Surrogate-model predictions

According to ML-predicted r2SCAN+rVV10, the ζ-Fe2N-type ditungsten carbide (111)–bismuth (0001) interface (remark: this method has passed no lab check, and failed one on pairs that react) has a work of separation of 1.9 J/m².

According to ML-predicted r2SCAN+rVV10, P63/mmc Sr(10-11) on P42/mnm GeO2(110) (remark: this method failed a lab check: work of separation) has a work of separation of 2.2 J/m².